Output of a DFT surrogate:

With ML-r²SCAN+rVV10, we obtain for bilayer ZrTeS (remark: this method failed a lab check) a separation energy per unit area of 0.283 J/m².
With ML-r²SCAN+rVV10, we obtain for the Ni₂S bilayer (remark: this method failed a lab check) a separation energy per unit area of 0.467 J/m².